At the ML-r2SCAN shifted to the HSE06 gap level, PbAsF6 (Fm-3m) shows an estimated onset above band gap of 0.398 eV.
According to ML-r²SCAN, ScPdB (Pmmm) has a longitudinal sound speed of 6.37 km/s.